Task: estimate the ML-DFT-r2SCAN result for Rh6CuGa5 (space group Cmmm, #65).
Answer: longitudinal sound velocity v_L 5.63 km s⁻¹

Task: estimate the ML-DFT-r2SCAN result for CaMg5Pd2 (space group Immm, #71).
Answer: longitudinal sound velocity v_L 4.60 km s⁻¹

Q: What does ML-DFT-r2SCAN give for ScHfAg2 (space group Cmmm)?
A: The longitudinal sound velocity v_L is 4.01 km s⁻¹.

Task: estimate the ML-DFT-r2SCAN result for Mg2Ag (space group I4/mmm, #139).
Answer: longitudinal sound velocity v_L 4.59 km s⁻¹

Task: estimate the ML-DFT-r2SCAN result for La4CuGa12 (space group R3).
Answer: longitudinal sound velocity v_L 4.18 km s⁻¹

Task: estimate the ML-DFT-r2SCAN result for Y3Au2Zn9 (space group Immm).
Answer: longitudinal sound velocity v_L 4.22 km s⁻¹

Task: estimate the ML-r²SCAN+rVV10 result for SrLa5Sb6 (space group C2/m, #12).
Answer: longitudinal sound velocity v_L 3.81 km s⁻¹

Task: estimate the ML-DFT-r2SCAN result for ordered YGa0.5Al0.5 (space group Amm2, #38).
Answer: longitudinal sound velocity v_L 5.23 km s⁻¹

Q: What does ML-DFT-r2SCAN give for K3ScGaF15 (space group P-1, #2)?
A: The longitudinal sound velocity v_L is 3.57 km s⁻¹.

Task: estimate the ML-DFT-r2SCAN result for Zn2GeTiAs4 (space group I-4, #82).
Answer: longitudinal sound velocity v_L 4.78 km s⁻¹

Q: What does ML-r²SCAN+rVV10 give for HS2Br (space group Immm)?
A: The longitudinal sound velocity v_L is 3.03 km s⁻¹.

Q: What does ML-r²SCAN+rVV10 give for Ca6Sn3O2 (space group I4/mmm, #139)?
A: The longitudinal sound velocity v_L is 4.86 km s⁻¹.

Task: estimate the ML-DFT-r2SCAN result for NaF3 (space group Im-3, #204).
Answer: longitudinal sound velocity v_L 3.92 km s⁻¹

Q: What does ML-DFT-r2SCAN give for Y3IrAl2 (space group P4/mmm)?
A: The longitudinal sound velocity v_L is 4.52 km s⁻¹.

Task: estimate the ML-DFT-r2SCAN result for Mn3Al10V5Co12Ni6 (space group I4/mmm, #139).
Answer: longitudinal sound velocity v_L 6.82 km s⁻¹

Q: What does ML-r²SCAN+rVV10 give for Sr4Ca3Sn9Se16 (space group Fmm2, #42)?
A: The longitudinal sound velocity v_L is 3.84 km s⁻¹.

Task: estimate the ML-DFT-r2SCAN result for Pt13Co2 (space group P-1, #2).
Answer: longitudinal sound velocity v_L 4.24 km s⁻¹

Task: estimate the ML-DFT-r2SCAN result for LiCaB9 (space group P4/mmm, #123).
Answer: longitudinal sound velocity v_L 9.91 km s⁻¹

Q: What does ML-DFT-r2SCAN give for AgAsS2 (space group P-1, #2)?
A: The longitudinal sound velocity v_L is 2.94 km s⁻¹.

Task: estimate the ML-DFT-r2SCAN result for AcSc5N6 (space group C2/m, #12).
Answer: longitudinal sound velocity v_L 7.74 km s⁻¹

Q: What does ML-DFT-r2SCAN give for CuGa (space group Cmcm)?
A: The longitudinal sound velocity v_L is 4.49 km s⁻¹.

Task: estimate the ML-DFT-r2SCAN result for Ba5Ga2Ni4Sn3Pt6 (space group P4/m, #83).
Answer: longitudinal sound velocity v_L 3.36 km s⁻¹

Q: What does ML-r²SCAN+rVV10 give for Tb4Bi3 (space group I-43d, #220)?
A: The longitudinal sound velocity v_L is 3.27 km s⁻¹.

Task: estimate the ML-DFT-r2SCAN result for Na2SnSO6 (space group P-31c).
Answer: longitudinal sound velocity v_L 5.52 km s⁻¹

Q: What does ML-DFT-r2SCAN give for K4TaO4 (space group I4/m)?
A: The longitudinal sound velocity v_L is 3.72 km s⁻¹.

Q: What does ML-DFT-r2SCAN give for Nd2MgPuO6 (space group P21/c)?
A: The longitudinal sound velocity v_L is 5.43 km s⁻¹.

Q: What does ML-r²SCAN+rVV10 give for HfTeS (space group P-6m2, #187)?
A: The longitudinal sound velocity v_L is 3.05 km s⁻¹.

Q: What does ML-r²SCAN+rVV10 give for ThSnSe (space group P4/nmm, #129)?
A: The longitudinal sound velocity v_L is 4.11 km s⁻¹.

Q: What does ML-r²SCAN+rVV10 give for YCu3Sn3Te12Ir3 (space group P3m1, #156)?
A: The longitudinal sound velocity v_L is 3.47 km s⁻¹.

Q: What does ML-DFT-r2SCAN give for MgIr2Al3 (space group Cmmm)?
A: The longitudinal sound velocity v_L is 5.52 km s⁻¹.

Task: estimate the ML-r²SCAN+rVV10 result for Ba6Te3Pb4Se19 (space group C2, #5).
Answer: longitudinal sound velocity v_L 3.04 km s⁻¹

Q: What does ML-DFT-r2SCAN give for YSc2In3 (space group Cmmm, #65)?
A: The longitudinal sound velocity v_L is 4.15 km s⁻¹.